- Lu₄O₃C₄ (P1̄): ML-DFT (r2SCAN) cohesive energy (E_coh) 7.08 eV atom⁻¹
- Zr₃Co₈Ge₁₀W (Cm): ML-DFT (r2SCAN) reflectivity at the dip 44.4 %